Estimated by a model fitted to DFT

Q: What does ML-r²SCAN+rVV10 give for PrB6(111)/CaSnF6(01-12) (remark: this method failed a lab check: work of separation)?
A: The work of separation is 0.88 J/m².

Q: What does ML-r²SCAN+rVV10 give for Fm-3m Xe(100) on F-43m TiPtGe(110)?
A: The work of separation is 0.29 J/m².

Task: estimate the ML-r²SCAN+rVV10 result for Zr3Ge(100)/Cu3NbSe4(100) (remark: this method failed a lab check: work of separation).
Answer: work of separation 2.06 J/m²

Q: What does ML-r²SCAN+rVV10 give for MgPd(100)/TaNi3(100)?
A: The work of separation is 3.67 J/m².

Task: estimate the ML-r²SCAN+rVV10 result for Nb3Au(111)/Bi2Ru2O7(111).
Answer: work of separation 4.84 J/m²

Q: What does ML-r²SCAN+rVV10 give for YNi2(110)/Lu2O3(110) (remark: this method failed a lab check: work of separation)?
A: The work of separation is 2.07 J/m².

Task: estimate the ML-r²SCAN+rVV10 result for the interface between W(110) and baddeleyite-structured ZrO2(−111) (remark: this method failed a lab check: a work of adhesion's change between two substrates).
Answer: work of separation 1.83 J/m²

Q: What does ML-r²SCAN+rVV10 give for Ag3Sn(100)/ZnGeP2(110) (remark: this method failed a lab check: work of separation)?
A: The work of separation is 1.19 J/m².